Approximate values: calculated results with some random noise added.

For a system consisting of O on N's site next to O on N's site in BN (F-43m), the approximate DFT-HSE06 binding energy (positive if they attract) (between neutral defects) is 2.2 eV.
Our approximate DFT-HSE06 estimate of the binding energy (positive if they attract) (between neutral defects) for Nᵢ-O_N in GaN is about 1.74 eV.
Entry for Ge on Zr's site next to Hf on Zr's site in monoclinic ZrO2 (P21/c): approximate DFT-HSE06 binding energy (positive if they attract) (between neutral defects) = 0.10 eV.
The approximate DFT-HSE06 result for the binding energy (positive if they attract) (between neutral defects) of Sn_Ge-C_Si in zinc-blende Si₀.₅Ge₀.₅ (an ordered alloy) (remark: C_Si–Sn_Ge(0) can rearrange into a lower defect; C_Si(0) can rearrange into a lower defect; Sn_Ge(0) can rearrange into a lower defect) is about 0.50 eV.
Going by approximate DFT-HSE06, the binding energy (positive if they attract) (between neutral defects) for Hf_Zr-Ge_Zr in baddeleyite (ZrO₂) should be -0.13 eV.
For Fᵢ-N_O in α-quartz SiO₂ (P3₂21) (remark: N_O–F_i can rearrange into a lower defect; F_i can rearrange into a lower defect), we find the approximate DFT-HSE06 binding energy (positive if they attract) (between neutral defects) to be about 2.2 eV.
Method: approximate DFT-HSE06; property: binding energy (positive if they attract) (between neutral defects); structure: Si_In-P_In in InP; value: about 0.51 eV.
Note on Ga on Si's site next to P on Si's site in diamond cubic Si (Fd-3m): binding energy (positive if they attract) (between neutral defects) with approximate DFT-HSE06 is 1.71 eV.
Property: binding energy (positive if they attract) (between neutral defects); system: C on Si's site next to P on Si's site in α-quartz SiO2 (P3221); approximate DFT-HSE06 value: 1.01 eV.
Note on Vac_In-Zn_In in InP (remark: Zn_In–v_In(0) can rearrange into a lower defect; the host may rearrange around Zn_In–v_In(0); Zn_In–v_In can rearrange into a lower defect; v_In(0) can rearrange into a lower defect; the host may rearrange around v_In(0); v_In can rearrange into a lower defect): binding energy (positive if they attract) (between neutral defects) with approximate DFT-HSE06 is 2.0 eV.
Next is Fᵢ-Ge_Si in 4H-SiC, where approximate DFT-HSE06 puts the binding energy (positive if they attract) (between neutral defects) at about 0.09 eV.
